Rough figures, taken from calculations and perturbed at random

At the approximate HSE06 level, the Pt_Si-Li_i complex in diamond cubic Si (Fd-3m) shows a ε(+1/0) − E_V of 0.89 eV.
At the approximate HSE06 level, a F vacancy next to a F vacancy in fluorite CaF2 (remark: at or just beyond a band edge in HSE06) shows a (-1/-2) level measured from the valence band maximum of 9.97 eV.
According to approximate HSE06, Be on B's site next to N on B's site in bulk hexagonal BN has a location of ε(0/-1) above the valence band edge of 3.3 eV.
According to approximate HSE06, a single B atom replacing C directly beside interstitial O in 4H-SiC has a transition level above valence band (+2/+1) of -0.32 eV.
At the approximate HSE06 level, a complex of substitutional F on the O sublattice and Sn in place of one Hf atom in monoclinic HfO2 shows a position of the +1/-1 level above the VBM of 4.14 eV.
At the approximate HSE06 level, Al in place of one Sc atom next to the O vacancy in cubic Sc2O3 (remark: at or just beyond a band edge in HSE06) shows a transition level for -1/-2 relative to the VBM of 5.57 eV.
At the approximate HSE06 level, Ga replacing a Hf atom next to a vacant O site in HfZrO4 (Pc) (an ordered alloy) shows a (+1/-1) level measured from the valence band maximum of 3.43 eV.
At the approximate HSE06 level, substitutional Se on the As sublattice next to a vacant Ga site in ZB GaAs shows a position of the -1/-2 level above the VBM of 0.12 eV.
At the approximate HSE06 level, substitutional boron on the silicon sublattice beside boron replacing a silicon atom in low quartz (SiO2) shows a thermodynamic -1/-2 level above the valence band of 4.45 eV.
At the approximate HSE06 level, a vacancy of O next to a vacancy of Ti in rutile TiO2 (remark: sensitive to the host's soft mode; the host may rearrange around v_O–v_Ti(+2); a lower state of v_O–v_Ti(+2) may be missing; the host may rearrange around v_O–v_Ti(+1)) shows a +2/+1 level relative to the VBM of 0.6 eV.
At the approximate HSE06 level, the O_C-V_C pair in C (Fd-3m) shows a transition level above valence band (0/-1) of 3.41 eV.
According to approximate HSE06, As on Ge's site next to Si on Ge's site in rutile GeO2 has a +1/-1 ionization level above the VBM of 3.08 eV.